Surrogate-model predictions for materials that may not exist (not simulated directly).

crystal	symmetry	method	reflectivity (550 nm) [%]
triclinic LaSc₂TaPd₁₂	#2	ML-r²SCAN	55.0
tetragonal LaRh₂AlGe	#129	ML-r²SCAN	49.5
YPdGa2Al	I-4m2	ML-r²SCAN	48.1
tetragonal Zr₂InGe₂	#127	ML-r²SCAN	52.3
Y6Mg2C	C2/m	ML-r²SCAN	47.9
orthorhombic Y₃Au₄Si₄	#71	ML-r²SCAN	48.1
Pd8Co	I4/mmm	ML-r²SCAN	70.8
Ta12GaSn3	Pmmm	ML-r²SCAN	54.4
triclinic BeAu₇Ru₅	#1	ML-r²SCAN	67.1
tetragonal PdAuPb₄	#125	ML-r²SCAN	69.1
TaV3Mo	Cm	ML-r²SCAN	58.2
hexagonal Ca₃Ni₂PtSc₃	#189	ML-r²SCAN	50.7
monoclinic Ca₃TaZn₂Si₃	#12	ML-r²SCAN	45.6
monoclinic MgZnIn₂Ag₂	#12	ML-r²SCAN	78.6
orthorhombic Mg₁₄Ti₃CuPt₂Rh₆	#65	ML-r²SCAN	57.4
hexagonal Ti₄CuN₃	#194	ML-r²SCAN	57.9
Ti5PdPt4	P4/mmm	ML-r²SCAN	56.3
orthorhombic Mo₂CoSb	#47	ML-r²SCAN	59.0
monoclinic TiP₂Te₆	#12	ML-r²SCAN+rVV10	38.0
tetragonal MgRh₃Ga₂	#123	ML-r²SCAN	50.2
cubic TiCoNiAl	#216	ML-r²SCAN	51.3
VFeAuZn	F-43m	ML-r²SCAN	53.1
rhombohedral BaHf₃S₆	#148	ML-r²SCAN	18.1
HfZrNbPd	P4mm	ML-r²SCAN	60.2
monoclinic HfFePd₁₁	#12	ML-r²SCAN	62.0
Ba2GaN2	Ibam	ML-r²SCAN+rVV10	20.5
trigonal CrCo₂Ni₃B₄	#164	ML-r²SCAN	52.5
ScPtSi	Imm2	ML-r²SCAN	45.2
YScNi2Zn	Imm2	ML-r²SCAN	52.8
La8MgZn3Cu4	Cm	ML-r²SCAN	63.3
hexagonal YNiIr	#189	ML-r²SCAN	57.5
Y3CoGa3Au2	P-62m	ML-r²SCAN	51.7